Machine-learning estimates, not calculations

zinc-blende SiGe (F-43m), F-C pair (F_Si–C_Si), chemically ordered alloy by ML-predicted HSE06 → E_bind for C_Si⁰ + F_Si⁺ → (C_Si–F_Si)⁺ (positive if bound) 0.47 eV
ferroelectric orthorhombic HfO2, W-Cd pair (W_Hf–Cd_Hf) by estimated HSE06 → E_bind for Cd_Hf²⁻ + W_Hf⁶⁻ → (Cd_Hf–W_Hf)⁸⁻ (positive if bound) -1.2 eV
2H-MoS2, Hf-C pair (Hf_Mo–C_Mo) by ML-estimated HSE06 → E_bind for neutral pair from neutral constituents (positive if bound) 0.77 eV
monoclinic ZrO2 (P21/c), Mn-Cl pair (Mn_i–Cl_i) by estimated HSE06 → E_bind for Cl_i⁰ + Mn_i²⁺ → (Cl_i–Mn_i)²⁺ (positive if bound) 0.53 eV
zinc-blende ZnS (F-43m), Na-Cl pair (Na_Zn–Cl_S) by ML-HSE06 → E_bind for Cl_S⁺ + Na_Zn⁻ → (Cl_S–Na_Zn)⁰ (positive if bound) 0.87 eV
cubic GaAs, N-Nb pair (N_i–Nb_Ga) by surrogate HSE06 → E_bind for Nb_Ga⁰ + N_i⁻ → (Nb_Ga–N_i)⁻ (positive if bound) 0.68 eV
sapphire (Al2O3), Mg-Fe pair (Mg_Al–Fe_Al) by ML-estimated HSE06 → E_bind for EF = Ev + Eg/2 (positive if bound) 0.11 eV
zinc-blende CdTe, N-Cl pair (N_i–Cl_Te) by ML-estimated HSE06 → E_bind for Cl_Te⁺ + N_i⁺ → (Cl_Te–N_i)²⁺ (positive if bound) 0.19 eV